# Learned estimates of DFT results for possibly hypothetical materials (not calculations)

ML-r2SCAN meta-GGA run on rhombohedral Ca2 Cr1 Ru3 [R3̄m, No. 166] finished: logarithmic volume derivative of the magnetic moment = 1.42
ML-r2SCAN+rVV10 run on triclinic F2 H10 N4 S2 Se26 [P1̄, No. 2] finished: mh* (DOS) = 3.9 mₑ